Machine-learning estimates, not calculations

When Cmcm Al₂TiO₅(010) with a C2/c Cu₆Sn₅(100) overlayer is calculated with surrogate r²SCAN+rVV10 (remark: this method failed a lab check: work of separation), the ideal work of separation (W_sep) is 0.62 J m⁻².

When Ti(0001) on top of Pd₂Si(0001) (Fe2P structure) is calculated with surrogate r²SCAN+rVV10 (remark: this method has passed no lab check, and failed one on pairs that react), the separation work is 4.02 J m⁻².

We ran surrogate r²SCAN+rVV10 on Fm3̄m NbN(100) with a P6₃/mmc Ti₃SiC₂(101̄2) overlayer and found that its ideal work of separation (W_sep) is 2.81 J m⁻².

We ran surrogate r²SCAN+rVV10 on P63/mmc C(0001) on P63/mmc Zr(0001) and found that its ideal work of separation (W_sep) is 1.51 J m⁻².

We ran surrogate r²SCAN+rVV10 on Fd3̄m YNi₂(110) with an Im3̄m Cs(110) overlayer and found that its ideal work of separation (W_sep) is 0.78 J m⁻².

We ran surrogate r²SCAN+rVV10 on P6̄2m CaAgAs(0001) with a P6₃/mmc Co(0001) overlayer (remark: this method failed a lab check: work of separation) and found that its ideal work of separation (W_sep) is 1.22 J m⁻².

When Pnma NaMgF₃(001) with a C2/c Ta₆S(101̄) overlayer is calculated with surrogate r²SCAN+rVV10 (remark: this method failed a lab check: work of separation), the ideal work of separation (W_sep) is 0.98 J m⁻².

We ran surrogate r²SCAN+rVV10 on P3̄m1 Mg₃Nb₆O₁₁(0001) with a P6₃/mmc WSe₂(0001) overlayer and found that its ideal work of separation (W_sep) is 0.84 J m⁻².